* CsMnP₄·2H₂O in C2/c, no. 15: ML-r2SCAN+U bulk modulus 14.7 GPa
* amorphous Sc0.8Ho0.2O1.09N0.27 on monolayer MoS2: ML-r2SCAN with hybrid band edges (remark: a learned potential made the glass; this method failed a lab check; 4f levels left out) ΔE_c (Sc₀.₈Ho₀.₂O₁.₀₉N₀.₂₇ minus MoS₂) 2.67 eV
* interface of GaSb with In₀.₇₅Al₀.₁₈₇₅Ga₀.₀₆₂₅As on InP(001): ML-HSE06+SOC (remark: this method failed a lab check) CBO (In₀.₇₅Al₀.₁₈₇₅Ga₀.₀₆₂₅As − GaSb) -0.79 eV
* monolayer GeSe on Sb(0001): ML-r2SCAN+rVV10 W_ad (unrelaxed) 0.36 J/m2
* glassy H₂₉La₇₁ (density 2.284 g/cm³): ML-r2SCAN meta-GGA (remark: a learned potential made the glass) dielectric constant κ (static) 17.1
* CuCd₂InS₄ in I-4, no. 82: ML-HSE06 hybrid DFT predicted energy gap 1.45 eV
* Ti₂MnNi₄Sb₄ in P-42m, no. 111: ML-r2SCAN meta-GGA bulk modulus 117 GPa
* 1L α-In₂Se₃ (octahedral In down) in contact with Fe(110): ML-r2SCAN+rVV10 with HSE06 band edges (remark: this method failed a lab check) n-type Schottky barrier 0.01 eV
* ZnO(0001) contacted by Eu: ML-r2SCAN meta-GGA interfacial energy -5.21 J/m2
* (100)-oriented KSbS₂ surface in P2₁/c, no. 14: ML-r2SCAN meta-GGA IP 5.08 eV
* glassy Si–H (62 at.% Si and 38 at.% H, density 2.238 g/cm³): ML-r2SCAN+rVV10 (remark: a learned potential made the glass) energy of formation from the elements 0.24 eV atom⁻¹
* K₂TlBSe₃ in P2₁/m, no. 11: ML-r2SCAN+rVV10 (remark: without LO-TO splitting) highest Γ-point phonon frequency 751 cm^-1
* (010)-oriented Sc₂VSi₃ surface in Cmcm, no. 63: ML-r2SCAN meta-GGA workfunction 3.17 eV
* 1:2 ordered perovskite Ba₃MgTa₂O₉, N-for-O substitution (N_O): ML-r2SCAN with HSE06 band edges (remark: further charges may be stable) (+/0) defect level above the top of the valence band 1.37 eV
* Ti₃AlN(111) on rhombohedral Ga₂O₃(0001): ML-r2SCAN+rVV10 with HSE06 band edges (remark: this method failed a lab check) n-type Schottky barrier 0.50 eV
* I4/mmm WSi2(110) on I4/mmm Ba2SnO4(001), fit 2: ML-r2SCAN+rVV10 with HSE06 band edges (remark: this method failed a lab check) n-type Schottky barrier 0.97 eV
* V₂Be₃Si in Cmcm, no. 63: ML-r2SCAN meta-GGA enthalpy of formation -0.42 eV atom⁻¹
* amorphous Al73Zr21Y6 oxide: ML-r2SCAN+rVV10 (remark: a learned potential made the glass) modulus of elasticity in tension 148 GPa
* 3C-SiC(100) contacted by Zr₅Si₃: ML-r2SCAN with HSE06 band edges (remark: this method failed a lab check) n-type Schottky barrier 0.42 eV
* Sr₂MgSbAs in Cmc2₁, no. 36: ML-r2SCAN meta-GGA rigidity modulus 25.2 GPa
* Sc2ZrB5 in Cmcm: ML-r2SCAN meta-GGA bulk modulus 192 GPa
* HfS₃(001) on trigonal Pr₂O₃(0001): ML-r2SCAN+rVV10 with HSE06 band edges (remark: 4f levels left out) VBO (HfS₃ − Pr₂O₃) -0.29 eV
* KLaNb₄O₁₂ in Pmn2₁, no. 31: ML-r2SCAN meta-GGA effective mass (holes) 4.4 m0
* ScCoAl in P-62m, no. 189: ML-r2SCAN meta-GGA rigidity modulus 44.5 GPa
* La₂YCuS₅ in Pnma, no. 62: ML-r2SCAN meta-GGA effective mass (holes) 1.44 m0
* Be2Si3Rh6 in P-62m, (30-32) surface: ML-r2SCAN meta-GGA workfunction 4.70 eV
* glassy Ti₀.₅₆Si₀.₄₄O₂: ML-r2SCAN+rVV10 (remark: a learned potential made the glass) energy of formation from the elements -3.12 eV atom⁻¹
* amorphous Si56K28B16 oxide: ML-r2SCAN+rVV10 (remark: a learned potential made the glass) volumetric mass density 2.18 g/cm³
* Cu₂GaC in P6₃/mmc, no. 194: ML-r2SCAN meta-GGA average linear thermal expansion coefficient at 300 K 14.3 10⁻⁶/K
* (10-11)-oriented Mn₃Cu₄GeO₁₂ surface in P6₃, no. 173: ML-r2SCAN meta-GGA surface energy σ 1.31 J/m2
* interface between crystalline Cr₃AlN₄ and Al₂O₃, interfacial oxygen 7 nm⁻²: ML-r2SCAN meta-GGA (remark: a learned potential made the glass; this method failed a lab check) metal gate effective work function 5.56 eV
* Zn21Cd5Hg10S36 in P21: ML-HSE06 hybrid DFT predicted energy gap 2.13 eV